## trigonal MgBr2·6H2O in P321
ML-r2SCAN+rVV10 results
hole mass: 2.98 m_e

## V(110) on Li2O(111) (antifluorite structure)
ML-r2SCAN+rVV10 with HSE06 band edges results
electron barrier: 3.84 eV

## KAcW2O8 in C2/m
ML-HSE06 results
estimated band gap: 5.43 eV

## Fe2NiTiO6 in P21/c, neutral Fe vacancy, Fe-rich
ML-r2SCAN+U results
defect formation energy: 6.25 eV

## Fm-3m ThN(100) on P42/mnm FeGa3(111), fit 2
ML-r2SCAN+rVV10 results
remark: this method failed a lab check
work of separation: 2.33 J/m²

## rhombohedral CaGe2MgO6 in R-3, antisite Ca on the Mg sublattice, growth conditions giving the lowest defect formation energy
ML-r2SCAN with HSE06 band edges results
remark: further charges may be stable
formation energy with Fermi level in mid gap: 1.00 eV

## tetragonal GeIrZr4 in P4/mcc
ML-r²SCAN results
estimated band gap: 0.00 eV

## Mg impurity in Cu at T = 650 K
ML-r²SCAN results
free energy of segregation to grain boundaries: -0.46 eV

## tetragonal Bi4OSc5 in I4/mmm, (110)-oriented surface
ML-r2SCAN+rVV10 results
surface energy: 0.66 J/m²

## orthorhombic Rh2S5Sr2 in Cmc21, (100)-oriented surface, from the bulk band edges
ML-HSE06 results
ionization potential: 4.98 eV

## orthorhombic GeSe2Sr2Te2 in Ama2
ML-r2SCAN and r2SCAN+rVV10 results
electronic permittivity: 6.47

## interface of AlP with Al0.75Ga0.25As0.875P0.125, (001) orientation, at the in-plane lattice constant of GaAs
ML-HSE06 + spin-orbit coupling results
remark: this method failed a lab check
electron barrier from the first layer into the second: 0.52 eV

## Ag2MgSiS4 in Pc, Li on Mg's site, in the growth that favours it most
ML-r2SCAN with HSE06 band edges results
remark: further charges may be stable
formation energy with Fermi level in mid gap: -0.27 eV

## a-Al0.48Si0.33Sc0.19O1.66
an ML model of a learned potential results
density: 2.80 g/cm³

## amorphous Al50Ba26Hf24 oxynitride with 8% N
ML-r2SCAN with HSE06's shift results
remark: a learned potential made the glass; this method failed a lab check
estimated Tauc gap: 4.76 eV

## crystalline Ta3Ir on a-HfSiO4
ML-r²SCAN results
remark: a learned potential made the glass
unrelaxed work of separation: 2.46 J/m²

## hexagonal O8Sc4Si in P63mc
ML-HSE06 results
estimated band gap: 5.13 eV

## monoclinic CaSn6Ta6 in C2/m, (111)-oriented surface
ML-r²SCAN results
work function: 4.06 eV

## monoclinic AgPSe2 in Cc
ML-r²SCAN results
energy of formation: -0.10 eV per atom

## orthorhombic Co4P3Te5 in Pca21, (010)-oriented surface
ML-RPBE results
adsorption energy of H by RPBE: -0.13 eV

## orthorhombic Ga2P2SZn in Pmn21, (010)-oriented surface
ML-r²SCAN results
ionization potential: 5.42 eV

## AgZn2AlS4 in I-4, temperature: 300
ML-r²SCAN results
mean lattice thermal conductivity with one isotope of each element at 300 K by the Boltzmann equation in r2SCAN: 3.9 W/(m K)

## orthorhombic C2Ge2MgPr2V6 in P212121, (210)-oriented surface
ML-r²SCAN results
work function: 3.52 eV

## orthorhombic Cu3PSSe3 in Pmn21, N atom occupying a S lattice site
ML-HSE06 results
remark: further charges may be stable
transition level above valence band (0/-1): 0.05 eV

## Pm-3n Cr3Si(110) on Pm-3m FeCo(110)
ML-r2SCAN+rVV10 results
remark: this method failed a lab check
work of separation: 5.05 J/m²

## amorphous Mg38Si35Ti14Al13 oxide
ML-r²SCAN results
remark: a learned potential made the glass
estimated gap with tail states: 3.34 eV

## cubic H12C11S2O4 in Fm-3m
ML-r2SCAN+rVV10 results
energy of formation: -0.22 eV per atom

## Rh4IrGa5 in P4/mmm
ML-r²SCAN results
energy of formation: -0.66 eV per atom

## Pb2SeSCl2 in Pmm2, (001) surface
ML-r2SCAN+rVV10 results
ionization potential: 5.91 eV

## Na3LaZr2Ag3Ge3 in Cc
ML-r²SCAN results
estimated band gap: 0.00 eV

## monoclinic As2NaO8Tl2Y in C2, (11-1)-oriented surface
ML-r²SCAN results
surface energy: 0.50 J/m²

## interface of InxGa1−xP (x = 0.5) with Si1−xGex (x = 0.5), (001) orientation, at the in-plane lattice constant of Si0.71875Ge0.28125
ML-HSE06 + spin-orbit coupling results
remark: this method failed a lab check
hole barrier from the first layer into the second: -0.44 eV